Machine-learning estimates, not calculations

Crystal; Method; Remark; Work of separation [J/m²]
Pm-3m ThTe(110) on Fm-3m Ar(110); ML-r²SCAN+rVV10; this method failed a lab check: work of separation; 0.17
Y(0001) on Ti-ended TiB2(0001) (aluminium diboride structure); ML-r²SCAN+rVV10; this method has passed no lab check, and failed one on pairs that react; 3.17
trigonal Ti6O(0001) with a B2 TiRe(100) overlayer; ML-r²SCAN+rVV10; -; 5.92
Sr(001) on NbN(001) (rock salt structure); ML-r²SCAN+rVV10; this method has passed no lab check, and failed one on pairs that react; 1.17
P4/nmm BiOBr(001) on Pm-3m RbCaF3(100); ML-r²SCAN+rVV10; -; 0.23
I4/mcm Nb5Si3(100) on Pm-3n Cr3Si(100); ML-r²SCAN+rVV10; -; 4.36
cubic ScPt3(100) with a CsCl-type NdHg(110) overlayer; ML-r²SCAN+rVV10; -; 3.35
orthorhombic CaNb2O4(100) with a cubic NdSe(100) overlayer; ML-r²SCAN+rVV10; this method failed a lab check: work of separation; 1.11